Surrogate-model predictions for materials that may not exist.

When non-crystalline Al₅₃H₁₈Si₂₉ (2.403 g/cm3) is calculated with ML-r2SCAN+rVV10 (remark: a learned potential made the glass), the elastic modulus is 104 GPa.

We ran ML-r2SCAN+rVV10 on amorphous Fe71Sr29 oxynitride with 43% N (remark: a learned potential made the glass) and found that its elastic modulus is 81 GPa.

When non-crystalline Mg₀.₅₇Ca₀.₂₃Al₀.₂OxNy (N/(N+O) = 0.67) is calculated with ML-r2SCAN+rVV10 (remark: a learned potential made the glass), the elastic modulus is 112 GPa.

We ran ML-r2SCAN+rVV10 on non-crystalline La₀.₇₉Si₀.₂₁OxNy (N/(N+O) = 0.45) (remark: a learned potential made the glass) and found that its elastic modulus is 80 GPa.

We ran ML-r2SCAN+rVV10 on non-crystalline Si₀.₅₁Ti₀.₃₃Bi₀.₁₆O₁.₉₂ (remark: a learned potential made the glass) and found that its elastic modulus is 66 GPa.

When non-crystalline Hf₀.₆₉Al₀.₂₄Si₀.₀₇O₁.₈₈ is calculated with ML-r2SCAN+rVV10 (remark: a learned potential made the glass), the elastic modulus is 147 GPa.

We ran ML-r2SCAN+rVV10 on non-crystalline W₀.₇₃Ti₀.₁₆Hf₀.₁₁O₂.₇₃ (remark: a learned potential made the glass) and found that its elastic modulus is 46 GPa.

We ran ML-r2SCAN+rVV10 on non-crystalline Hf₆In₇Sb₈₇ (remark: a learned potential made the glass) and found that its elastic modulus is 35 GPa.

When amorphous Ag42Ba21Se37 is calculated with ML-r2SCAN+rVV10 (remark: a learned potential made the glass), the elastic modulus is 37 GPa.

We ran ML-DFT-r2SCAN on a-Co₇₇Hf₁₀Nb₁₃ (remark: a learned potential made the glass; the modulus is about 15% above a fully relaxed glass's) and found that its elastic modulus is 150 GPa.

When amorphous Ge63Si13S18Te6 is calculated with ML-r2SCAN+rVV10 (remark: a learned potential made the glass), the elastic modulus is 66 GPa.

When non-crystalline Si₀.₇₇Lu₀.₁₇Al₀.₀₆O₁.₈₈₅ is calculated with ML-r2SCAN+rVV10 (remark: a learned potential made the glass), the elastic modulus is 72 GPa.

We ran ML-r2SCAN+rVV10 on amorphous Si55Co24P21 oxide (remark: a learned potential made the glass) and found that its elastic modulus is 61 GPa.

When non-crystalline Ge₂₆In₉Se₅₁Si₁₄ is calculated with ML-r2SCAN+rVV10 (remark: a learned potential made the glass), the elastic modulus is 29 GPa.

We ran ML-r2SCAN+rVV10 on amorphous Si53Sb36Sr11 oxide (remark: a learned potential made the glass) and found that its elastic modulus is 63 GPa.

When non-crystalline Al₀.₇₄B₀.₁₃Ti₀.₁₃O₁.₅₆₅ is calculated with ML-r2SCAN+rVV10 (remark: a learned potential made the glass), the elastic modulus is 144 GPa.

When a-Co₃₂Ti₆₈ is calculated with ML-DFT-r2SCAN (remark: a learned potential made the glass; the modulus is about 15% above a fully relaxed glass's), the elastic modulus is 105 GPa.

We ran ML-DFT-r2SCAN on a-B₁₇Ga₈₃ (remark: a learned potential made the glass; the modulus is about 15% above a fully relaxed glass's) and found that its elastic modulus is 76 GPa.

When non-crystalline Fe₉P₄₀Ta₅₁ is calculated with ML-DFT-r2SCAN (remark: a learned potential made the glass; the modulus is about 15% above a fully relaxed glass's), the elastic modulus is 184 GPa.

We ran ML-r2SCAN+rVV10 on non-crystalline N₁₇P₁₃Si₄₇Zr₂₃ (2.603 g/cm3) (remark: a learned potential made the glass) and found that its elastic modulus is 137 GPa.

We ran ML-r2SCAN+rVV10 on amorphous Se53Ga47 oxide (remark: a learned potential made the glass) and found that its elastic modulus is 49 GPa.

We ran ML-r2SCAN+rVV10 on non-crystalline Nb₀.₄₅Ti₀.₄₄Ta₀.₁₁O₂.₂₈ (remark: a learned potential made the glass) and found that its elastic modulus is 91 GPa.

We ran ML-DFT-r2SCAN on amorphous Al84Nb9Ta7 (remark: a learned potential made the glass; the modulus is about 15% above a fully relaxed glass's) and found that its elastic modulus is 118 GPa.

When non-crystalline B₃₄H₅₆Zr₁₀ (1.984 g/cm3) is calculated with ML-r2SCAN+rVV10 (remark: a learned potential made the glass), the elastic modulus is 146 GPa.

When non-crystalline As₂₆S₁₀Se₆₄ is calculated with ML-r2SCAN+rVV10 (remark: a learned potential made the glass), the elastic modulus is 13 GPa.

When amorphous Sb37Ti5Se58 is calculated with ML-r2SCAN+rVV10 (remark: a learned potential made the glass), the elastic modulus is 21 GPa.

We ran ML-r2SCAN+rVV10 on non-crystalline Sb₂₄Se₃₇Te₃₉ (remark: a learned potential made the glass) and found that its elastic modulus is 19 GPa.

We ran ML-r2SCAN+rVV10 on amorphous Zn67Ga20Sb13 oxide (remark: a learned potential made the glass) and found that its elastic modulus is 98 GPa.

When non-crystalline Co₂₆Fe₃₈N₃₆ is calculated with ML-DFT-r2SCAN (remark: a learned potential made the glass; the modulus is about 15% above a fully relaxed glass's), the elastic modulus is 142 GPa.

When non-crystalline As₇Ge₂₂Se₂₇Te₄₄ is calculated with ML-r2SCAN+rVV10 (remark: a learned potential made the glass), the elastic modulus is 18 GPa.

When non-crystalline As₁₉Nb₁₂Si₇Te₆₂ is calculated with ML-r2SCAN+rVV10 (remark: a learned potential made the glass), the elastic modulus is 22 GPa.

We ran ML-r2SCAN+rVV10 on non-crystalline Ge₂₀Sb₈Te₇₂ (remark: a learned potential made the glass) and found that its elastic modulus is 21 GPa.